Properties predicted by machine learning for materials that may not exist (not simulated directly).

the junction between InAlP (25% In) and CdMgS (62.5% Cd) (substrate: Si0.25Ge0.75(001)) was studied in ML-HSE06+SOC (remark: this method failed a lab check), where its conduction band step from the first layer to the second layer equals -0.29 eV.

Within ML-HSE06+SOC, the junction between AlGaN (81.25% Al) and In0.125Al0.4375Ga0.4375N (substrate: Al0.3125Ga0.6875N(0001)) (remark: this method failed a lab check) is found to have a conduction band step from the first layer to the second layer of -0.95 eV.

Within ML-HSE06+SOC, the junction between SiGe (90.625% Ge) and SiGe (3.125% Ge) (substrate: Si0.375Ge0.625(001)) (remark: this method failed a lab check) is found to have a conduction band step from the first layer to the second layer of -0.69 eV.

Within ML-HSE06+SOC, the junction between GaAs0.4375P0.375Sb0.1875 and GaAs (substrate: GaAs(110)) (remark: this method failed a lab check) is found to have a conduction band step from the first layer to the second layer of -0.19 eV.